Ba11Bi4Te5 (Cc, No. 9) / ML-r2SCAN+rVV10 / bulk modulus K: 28.2 GPa
a-Si0.84Mg0.16O0.26N1.05 / ML-r2SCAN+rVV10 (remark: a learned potential made the glass) / mass density (ρ): 2.94 g/cm³
As4Au3P8Pt6 (P63/m, No. 176) / ML-r2SCAN+rVV10 / bulk modulus K: 150 GPa
YInAl2O6 (Pmc21), at 300 K / ML-r²SCAN / isotopically pure lattice thermal conductivity: 6.4 W/m-K
a-GeO2-ZnO-Ga2O3-HfO2 (molar ratio 42:37.6:10.5:9.9) / ML-r2SCAN+rVV10 (remark: a learned potential made the glass) / mass density (ρ): 5.42 g/cm³
C2CoLaMn (I-4m2, No. 119), neutral vacancy on the carbon sublattice, C-rich / ML-r²SCAN / energy of formation: 1.19 eV
CdZnTe2(001)–NiGe interface / ML-r²SCAN / γ_int: 1.15 J m⁻²
film of cubic ZnAl2O4(100) on cubic SiGe(110), fit 2 / ML-r2SCAN+rVV10 with HSE06 band edges / VBO (ZnAl2O4 − SiGe): -3.99 eV
B2Ca5Ga4La5 (P4/mnc, No. 128) / ML-r²SCAN / ΔH_f: -0.36 eV atom⁻¹
YbCrTeO6 (Aea2) / ML-HSE06, on the structure from r2SCAN+U / high-frequency dielectric constant: 4.04
Al24Co12Fe2Zr3 (Cmmm, No. 65) / ML-r²SCAN / modulus of elasticity in shear: 101 GPa
a-Te69Ge18Ag13 / ML-r2SCAN+rVV10 (remark: a learned potential made the glass) / energy of formation from the elements: 0.07 eV atom⁻¹
monolayer MoSi2N4 on Bi(01-12) / ML-r2SCAN+rVV10 / W_ad (unrelaxed): 0.29 J m⁻²
In2SeSn (Cmcm, No. 63) / ML-r2SCAN+rVV10 / plasma energy ħω_p: 3.12 eV
NaS4ScSe2Zr2 (C2/m, No. 12) / ML-r²SCAN / bulk modulus K: 29.6 GPa
BaO (P63mc, No. 186) / ML-r²SCAN / static relative permittivity: 11.7
K2CoCr4O14·2H2O (P-1, No. 2) / ML-r2SCAN+U and HSE06 / static relative permittivity: 5.97
La6Ir3Sn (I4/mcm) / ML-r²SCAN / bulk modulus K: 57 GPa
tetragonal NbPd3(001) on top of cubic Ge(111) / ML-r2SCAN+rVV10 (remark: this method failed a lab check) / work per unit area to separate the interface into two free surfaces: 3.15 J m⁻²
a-Se74Si13As13 / ML-r2SCAN with HSE06's shift (remark: a learned potential made the glass; this method failed a lab check) / estimated Tauc bandgap E_g: 1.72 eV
a-SiO2-Ta2O5 (molar ratio 91.3:8.7) / ML-r²SCAN (remark: a learned potential made the glass) / form. energy: -2.93 eV atom⁻¹
Cu2GaAlTe2Se2 (C2) / ML-HSE / estimated band gap E_g: 1.58 eV
amorphous La74Hf26 oxide / ML-r2SCAN with HSE06's shift (remark: a learned potential made the glass; this method failed a lab check) / estimated Tauc bandgap E_g: 5.16 eV
Ca3GaPt8 (10-14) (R3m, No. 160) / ML-r²SCAN / surface formation energy: 1.36 J m⁻²
cubic BaS(100) on top of tetragonal Sr4As2O(001) / ML-r2SCAN+rVV10 (remark: this method failed a lab check) / work per unit area to separate the interface into two free surfaces: 0.69 J m⁻²
LaN7Sc2Sr3Zn3 (P-1, No. 2) / ML-r²SCAN / r2SCAN electronic dielectric constant: 6.61
a-Si0.57Zr0.32La0.11O1.32N0.42 / ML-r2SCAN+rVV10 (remark: a learned potential made the glass) / energy of formation from the elements: -2.77 eV atom⁻¹
a-Zr0.55Hf0.45O1.45N0.36 / ML-r2SCAN+rVV10 (remark: a learned potential made the glass) / elastic modulus: 151 GPa
C12H20MgN2 (P-1) / ML-r2SCAN+rVV10 / CBM effective mass: 4.8 m₀
Gd(C6H4O3N)(SO4)·2H2O (10-2) (P-1, No. 2) / ML-r2SCAN+rVV10 / ionization potential: 6.59 eV
ordered Hg0.5Cd0.5O (R-3m, No. 166), magnesium incorporated on the cadmium sublattice / ML-HSE (remark: further charges may be stable) / ε(+/0) − E_v: 0.01 eV
LaZnBiAs (I4/mmm) / ML-r2SCAN+rVV10 / modulus of elasticity in shear: 32.5 GPa